| formula | symmetry | case | theory | median phonon group velocity (heat-carrying modes) [km/s] |
|---|---|---|---|---|
| zircon-type YbAsO$_4$ | - | temp. 300 K | ML-r2SCAN | 2.9 |
| S4 Sc1 Tl1 Zn1 | No. 74 | temp. 300 K | ML-r2SCAN | 2.3 |
| Ag1 Ba1 P1 | No. 12 | temp. 300 K | ML-r2SCAN+rVV10 | 1.8 |
| Na1 S2 Y1 | No. 166 | temp. 300 K | ML-r2SCAN+rVV10 | 2.8 |
| Ca1 Ni1 O6 Si2 | No. 15 | temp. 300 K | ML-r2SCAN | 3.9 |
| LiPt2SbSe4 | P222 | at 300 K | ML-r2SCAN | 1.8 |
| Mn1 P4 | No. 20 | temp. 300 K | ML-r2SCAN | 4.5 |
| HgMgS2 | P-4m2 | at 300 K | ML-r2SCAN | 2.1 |